1. DyNi4Ge2 (P42/mnm): ML-r2SCAN elastic stiffness C33 241 GPa
2. P3_112 V6C5(0001) covered by Im-3m tantalum(110): ML-r²SCAN+rVV10 contact potential difference Φ(film) − Φ(substrate) -0.53 eV